Surrogate-model predictions

Formula, Method, Work of separation [J/m2]
BaPd(111) (Cmcm)/ThN(100) (Fm-3m), ML-estimated r2SCAN+rVV10, 1.3